ML estimates (not simulated directly).

| Crystal | Symmetry | Case | Functional | Defect formation energy [eV] |
|---|---|---|---|---|
| tetragonal CaCo₂Si₂ | #139 | neutral v(Co), Co-rich limit | ML-r2SCAN | 1.86 |
| tetragonal Rb₂Pb₂Ge₂O₇ | #79 | neutral v(O), O-rich limit | ML-r2SCAN | 3.27 |
| NaBa7Zr8O24 | Pm-3m | neutral O vacancy, O-rich | ML-r2SCAN | 0.19 |
| tetragonal MnPd₄Au₃ | #139 | neutral v(Mn), Mn-rich limit | ML-r2SCAN | 2.41 |
| CrIrAl2 | Fm-3m | neutral Al vacancy, Al-rich | ML-r2SCAN | 1.91 |
| monoclinic La₂ScCrSe₆ | #14 | neutral v(Se), Se-rich limit | ML-r2SCAN | 2.77 |
| Bi3Sb | R3m | neutral Sb vacancy, Sb-rich | ML-r2SCAN | 1.27 |
| Pt2PdSi | Pnma | neutral Pd vacancy, Pd-rich | ML-r2SCAN | 1.09 |
| trigonal Ba₃Hf₂TiO₉ | #164 | neutral v(Ti), Ti-rich limit | ML-r2SCAN | 15.62 |
| orthorhombic Sr₄Ag₃Mg | #25 | neutral v(Mg), Mg-rich limit | ML-r2SCAN+rVV10 | 0.46 |
| monoclinic Y₆AuTe₃S₂ | #12 | neutral v(S), S-rich limit | ML-r2SCAN | 5.05 |
| La3Pd3Ru2 | P-62m | neutral Pd vacancy, Pd-rich | ML-r2SCAN | 1.22 |